ML estimates for materials that may not exist:

Crystal  Symmetry  System  Functional  Remark  Ionization energy [eV]
tetragonal rubidium tin triiodide (211)  P4/mbm  from the bulk band edges  ML-r²SCAN+rVV10  -  4.49
tetragonal Mg4VS5 (001)  I4/m  from the bulk band edges  ML-hybrid DFT (HSE06)  -  4.96
Rb2Ag(OCN)3  P21/c  (012) surface, from the bulk band edges  ML-DFT (r2SCAN)  -  5.38
hexagonal PrP3O9·3H2O (11-22)  P-6  from the bulk band edges  ML-hybrid DFT (HSE06)  4f levels left out  8.73
triclinic Na2BSO4F3 (10-1)  P-1  from the bulk band edges  ML-hybrid DFT (HSE06)  -  8.56
Ra3ZnNb2O9  P21/c  (100) surface, from the bulk band edges  ML-r²SCAN+U  -  4.58
monoclinic Ca2GdRuO6 (10-1)  P21/c  from the bulk band edges  ML-DFT (r2SCAN)  -  5.32
tetragonal SrSc2Fe2O7 (103)  I4/mmm  from the bulk band edges  ML-DFT (r2SCAN)  -  5.22
monoclinic SiSeTe (11-1)  C2/m  from the bulk band edges  ML-hybrid DFT (HSE06)  -  5.67
C13H14N6O6  P-1  (010) surface, from the bulk band edges  ML-hybrid DFT (HSE06)  -  6.26
monoclinic Sr2TaN3 (110)  C2/c  from the bulk band edges  ML-hybrid DFT (HSE06)  -  3.38
monoclinic MnRhZrO5 (010)  Cc  from the bulk band edges  ML-hybrid DFT (HSE06)  -  6.21
orthorhombic titanium(IV) oxide (010)  Pbcn  from the bulk band edges  ML-DFT (r2SCAN)  -  7.62
orthorhombic copper(I) ferrite (010)  Pnma  from the bulk band edges  ML-r²SCAN+U  -  5.22
hexagonal CaAl9HfO15(BO3)  P63/m  (0001) surface, from the bulk band edges  ML-hybrid DFT (HSE06)  -  7.59
trigonal tricalcium diarsenide (01-12)  P-3m1  from the bulk band edges  ML-hybrid DFT (HSE06)  -  3.81
orthorhombic CoGaO3 (011)  Pna21  from the bulk band edges  ML-r²SCAN+U  -  6.75
monoclinic scandium orthotantalate (010)  P2/c  from the bulk band edges  ML-hybrid DFT (HSE06)  -  8.13
triclinic K2Mg(NH2)4 (001)  P-1  from the bulk band edges  ML-hybrid DFT (HSE06)  -  4.63
Sr2ZnS3  Pnma  (010) surface, from the bulk band edges  ML-r²SCAN+rVV10  -  4.08
Ca2YAlO5  P21/c  (001) surface, from the bulk band edges  ML-hybrid DFT (HSE06)  -  6.43
tetragonal Sr2SiO3Br2 (231)  I4/m  from the bulk band edges  ML-hybrid DFT (HSE06)  -  7.13
monoclinic SrYAgSe3 (10-1)  P21/m  from the bulk band edges  ML-r²SCAN+rVV10  -  3.71
orthorhombic Sr2ZrSe4 (201)  Pbam  from the bulk band edges  ML-hybrid DFT (HSE06)  -  4.87